Estimated by a model fitted to DFT

Calculations on Zn replacing an Al atom beside Cu replacing an Al atom in α-Al2O3 with ML-predicted HSE06 yield a neutral complex dissociation energy of 0.4 eV. Calculations on Ta interstitial carrying total charge +2 in GaAs (F-43m) (zinc-blende) with ML-r2SCAN yield an activation energy for migration of 1.84 eV.